The tabulated ML-estimated band-gap energy of BiPt₂S₃ is 0.02 eV.
Inset: Fe2Si0.95S0.05Se4; ML-estimated fundamental gap = 0.24 eV.
Furthermore, CdPrRbS₃ (Cmcm) exhibits an ML-estimated band gap energy of 2.90 eV.
material=FePO, property=ML-estimated band gap, value=0.46 eV